Machine-learning estimates, not calculations

* ferroelectric orthorhombic hafnium dioxide, N dopant on an O site neighboring a S dopant on an O site (N_O–S_O): ML-DFT-HSE06 binding energy of the complex for N_O′ + S_O′′ -> (N_O–S_O)′′′ (> 0 is attractive) -0.01 eV
* c-indium sesquioxide, Be dopant on an In site neighboring interstitial H (Be_In–H_i): estimated DFT-HSE06 binding energy of the complex for Be_In′ + H_i^{•} -> (Be_In–H_i)^{×} (> 0 is attractive) 1.11 eV
* AlN (aluminum nitride), Hf dopant on an Al site neighboring a P dopant on an Al site (Hf_Al–P_Al): estimated DFT-HSE06 binding energy of the complex for E_F at the CBM (> 0 is attractive) 1.77 eV
* InGaZnO4 (P2/m), N on O's site next to interstitial vanadium (V, which isn't a vacancy), an ordered alloy: estimated DFT-HSE06 binding energy of the complex for neutral defects (> 0 is attractive) 1.7 eV
* diamond cubic Si (Fd-3m), Se on Si's site next to interstitial Li: ML-DFT-HSE06 binding energy of the complex for Se_Si^{•} + Li_i^{•} -> (Se_Si–Li_i)^{••} (> 0 is attractive) -0.23 eV
* beta-silicon nitride (No. 176), I dopant on a N site neighboring a Ta dopant on a Si site (I_N–Ta_Si): estimated DFT-HSE06 binding energy of the complex for I_N^{••} + Ta_Si^{•} -> (I_N–Ta_Si)^{•••} (> 0 is attractive) -0.81 eV
* rhombohedral perovskite lanthanum aluminum oxide, Ba dopant on an Al site neighboring a Lu dopant on an Al site (Ba_Al–Lu_Al): estimated DFT-HSE06 binding energy of the complex for neutral defects (> 0 is attractive) 0.13 eV
* 3C-silicon carbide, P dopant on a Si site neighboring a S dopant on a Si site (P_Si–S_Si): ML-DFT-HSE06 binding energy of the complex for E_F at the VBM (> 0 is attractive) -1.02 eV
* GaAs (gallium(III) arsenide), Te dopant on an As site neighboring interstitial Cl (Te_As–Cl_i): ML-estimated DFT-HSE06 binding energy of the complex for Te_As^{•} + Cl_i^{•} -> (Te_As–Cl_i)^{••} (> 0 is attractive) -0.22 eV
* InP (indium(III) phosphide), Hf dopant on an In site neighboring an In vacancy (Hf_In–V_In): estimated DFT-HSE06 binding energy of the complex for neutral defects (> 0 is attractive) 1.24 eV
* MgO (Fm-3m), Li on Mg's site next to N on O's site: ML-estimated DFT-HSE06 binding energy of the complex for Li_Mg^{×} + N_O^{••••} -> (Li_Mg–N_O)^{••••} (> 0 is attractive) 2.52 eV
* wurtzite GaN (P63mc), Ca on Ga's site next to Ni on Ga's site: surrogate DFT-HSE06 binding energy of the complex for Ca_Ga′ + Ni_Ga^{×} -> (Ca_Ga–Ni_Ga)′ (> 0 is attractive) 0.28 eV
* α-quartz SiO2 (P3221), F on O's site next to interstitial Cr: surrogate DFT-HSE06 binding energy of the complex for neutral defects (> 0 is attractive) 2.1 eV
* theta-Al2O3 (C2/m), W on Al's site next to Zr on Al's site: ML-estimated DFT-HSE06 binding energy of the complex for neutral defects (> 0 is attractive) 0.89 eV
* monoclinic ZrO2 (P21/c), In on Zr's site next to Mg on Zr's site: ML-DFT-HSE06 binding energy of the complex for neutral defects (> 0 is attractive) 0.89 eV
* tetragonal germanium oxide, Ge vacancy neighboring interstitial Fe (V_Ge–Fe_i): ML-DFT-HSE06 binding energy of the complex for V_Ge′′ + Fe_i^{••} -> (V_Ge–Fe_i)^{×} (> 0 is attractive) 5.34 eV
* Ge (germanium), substitutional Bi neighboring interstitial Fe (Bi_Ge–Fe_i): ML-estimated DFT-HSE06 binding energy of the complex for Bi_Ge^{•} + Fe_i^{×} -> (Bi_Ge–Fe_i)^{•} (> 0 is attractive) 0.05 eV
* sinoite (disilicon dinitride oxide), C dopant on an O site neighboring a S dopant on an O site (C_O–S_O): ML-DFT-HSE06 binding energy of the complex for C_O^{×} + S_O^{×} -> (C_O–S_O)^{×} (> 0 is attractive) 0.55 eV
* ZnTe (zinc telluride), Na dopant on a Zn site neighboring a Zn-on-Te antisite defect (Na_Zn–Zn_Te): ML-estimated DFT-HSE06 binding energy of the complex for E_F at midgap (> 0 is attractive) 0.94 eV
* GaP (gallium(III) phosphide), Mg dopant on a Ga site neighboring a W dopant on a Ga site (Mg_Ga–W_Ga): surrogate DFT-HSE06 binding energy of the complex for E_F at midgap (> 0 is attractive) 0.43 eV
* CaF2 (calcium fluoride) (No. 225), Li dopant on a Ca site neighboring a P dopant on a Ca site (Li_Ca–P_Ca): estimated DFT-HSE06 binding energy of the complex for Li_Ca′ + P_Ca′′′ -> (Li_Ca–P_Ca)′′′′ (> 0 is attractive) -0.6 eV
* ZnO (zinc(II) oxide), C dopant on a Zn site neighboring a F dopant on an O site (C_Zn–F_O): surrogate DFT-HSE06 binding energy of the complex for E_F at midgap (> 0 is attractive) -0.21 eV
* C (carbon) (No. 227), substitutional Al neighboring interstitial Cu (Al_C–Cu_i): ML-predicted DFT-HSE06 binding energy of the complex for Al_C′ + Cu_i′ -> (Al_C–Cu_i)′′ (> 0 is attractive) -0.1 eV
* cubic Y2O3 (Ia-3), Hf on Y's site next to interstitial Ni: ML-DFT-HSE06 binding energy of the complex for Hf_Y^{×} + Ni_i′ -> (Hf_Y–Ni_i)′ (> 0 is attractive) 0.67 eV